amorphous Ti56Fe44 oxynitride with 46% N
functional: ML-r2SCAN+rVV10
remark: a learned potential made the glass
formation energy: -1.9 eV/atom

melt-quenched amorphous Hf–C (90 at.% Hf and 10 at.% C, ρ = 2.336 g/cm³)
functional: ML-r2SCAN+rVV10
remark: a learned potential made the glass
formation energy: 0.1 eV/atom

glassy W₀.₂₁Si₀.₁₄P₀.₅₈O₀.₀₇ (ρ = 2.024 g/cm³)
functional: ML-r2SCAN+rVV10
remark: a learned potential made the glass
formation energy: -0.2 eV/atom

glassy P₀.₂₃Te₀.₀₈Se₀.₆₉
functional: ML-r2SCAN+rVV10
remark: a learned potential made the glass
formation energy: 0.0 eV/atom

glassy Hf₀.₅₉Al₀.₂₄Si₀.₁₇O₁.₈₈
functional: ML-r2SCAN+rVV10
remark: a learned potential made the glass
formation energy: -3.5 eV/atom

glassy Ge₀.₄₈Si₀.₀₅Se₀.₄₇
functional: ML-r2SCAN+rVV10
remark: a learned potential made the glass
formation energy: -0.1 eV/atom

amorphous Hf63Al21N16 oxide
functional: ML-r2SCAN+rVV10
remark: a learned potential made the glass
formation energy: -3.4 eV/atom

glassy Hf₀.₅₃Lu₀.₃₆La₀.₁₁O₁.₇₆₅
functional: ML-r2SCAN+rVV10
remark: a learned potential made the glass
formation energy: -3.8 eV/atom

glassy In₀.₄Zn₀.₂₈Al₀.₂Si₀.₁₂O₁.₄₂
functional: ML-r2SCAN+rVV10
remark: a learned potential made the glass
formation energy: -2.2 eV/atom

amorphous Hf84Ta16 oxide
functional: ML-r2SCAN+rVV10
remark: a learned potential made the glass
formation energy: -3.6 eV/atom

melt-quenched amorphous Co₀.₆₄In₀.₁₈B₀.₁₈
functional: ML-r²SCAN
remark: a learned potential made the glass
formation energy: 0.1 eV/atom

glassy silicon barium calcium oxynitride (Ba/(Si+Ba+Ca) = 0.27, Ca/(Si+Ba+Ca) = 0.17, N/(N+O) = 0.59)
functional: ML-r2SCAN+rVV10
remark: a learned potential made the glass
formation energy: -2.0 eV/atom

glassy Si₀.₀₇C₀.₇₉O₀.₀₆H₀.₀₈ (ρ = 2.555 g/cm³)
functional: ML-r2SCAN+rVV10
remark: a learned potential made the glass
formation energy: 0.2 eV/atom

melt-quenched amorphous Fe₀.₈₃B₀.₁₁C₀.₀₆
functional: ML-r²SCAN
remark: a learned potential made the glass
formation energy: 0.1 eV/atom

glassy Si₀.₃₉Sr₀.₃₅Ta₀.₁₈Al₀.₀₈O₁.₇
functional: ML-r2SCAN+rVV10
remark: a learned potential made the glass
formation energy: -3.2 eV/atom

glassy H-B-N-C (27 at.% B, 16 at.% N and 10 at.% C, balance H, ρ = 2.376 g/cm³)
functional: ML-r2SCAN+rVV10
remark: a learned potential made the glass
formation energy: -0.2 eV/atom

amorphous Si35O47H18 at 2.418 g/cm³
functional: ML-r2SCAN+rVV10
remark: a learned potential made the glass
formation energy: -2.0 eV/atom

amorphous B65Al26P9
functional: ML-r²SCAN
remark: a learned potential made the glass
formation energy: -0.1 eV/atom

glassy B₀.₅₅Y₀.₂₈Al₀.₀₉Ti₀.₀₈O₁.₅₄
functional: ML-r2SCAN+rVV10
remark: a learned potential made the glass
formation energy: -3.1 eV/atom

glassy Si-N-H-C (19 at.% N, 7 at.% H and 7 at.% C, balance Si, ρ = 2.537 g/cm³)
functional: ML-r2SCAN+rVV10
remark: a learned potential made the glass
formation energy: -0.1 eV/atom

glassy Ga₀.₅₃La₀.₄₂Zr₀.₀₅O₁.₅₂₅
functional: ML-r2SCAN+rVV10
remark: a learned potential made the glass
formation energy: -2.9 eV/atom

glassy Si₀.₄₃B₀.₂₃Al₀.₂₂Zn₀.₁₂O₁.₆₅₅
functional: ML-r2SCAN+rVV10
remark: a learned potential made the glass
formation energy: -2.8 eV/atom

amorphous Hf91Ti5La4 oxide
functional: ML-r2SCAN+rVV10
remark: a learned potential made the glass
formation energy: -3.7 eV/atom

glassy Al₀.₅₁B₀.₂₅Zr₀.₂₄O₁.₆₂
functional: ML-r2SCAN+rVV10
remark: a learned potential made the glass
formation energy: -3.2 eV/atom

glassy Si₀.₅₉Zn₀.₄₁O₁.₅₉
functional: ML-r2SCAN+rVV10
remark: a learned potential made the glass
formation energy: -2.5 eV/atom

glassy silicon phosphorus zirconium oxynitride (P/(Si+P+Zr) = 0.32, Zr/(Si+P+Zr) = 0.18, N/(N+O) = 0.15)
functional: ML-r2SCAN+rVV10
remark: a learned potential made the glass
formation energy: -2.6 eV/atom

glassy As₀.₅₅Se₀.₄₅
functional: ML-r2SCAN+rVV10
remark: a learned potential made the glass
formation energy: 0.0 eV/atom

glassy Te₀.₆₁Sr₀.₃₉O₁.₆₁
functional: ML-r2SCAN+rVV10
remark: a learned potential made the glass
formation energy: -1.9 eV/atom

amorphous Zr59Lu41 oxynitride with 43% N
functional: ML-r2SCAN+rVV10
remark: a learned potential made the glass
formation energy: -2.8 eV/atom

amorphous Si87N13 at 2.528 g/cm³
functional: ML-r2SCAN+rVV10
remark: a learned potential made the glass
formation energy: 0.0 eV/atom

glassy C-H-Ge-N (18 at.% H, 9 at.% Ge and 4 at.% N, balance C, ρ = 2.760 g/cm³)
functional: ML-r2SCAN+rVV10
remark: a learned potential made the glass
formation energy: 0.4 eV/atom

melt-quenched amorphous Fe₀.₆₃Al₀.₂₅Y₀.₁₂
functional: ML-r²SCAN
remark: a learned potential made the glass
formation energy: 0.0 eV/atom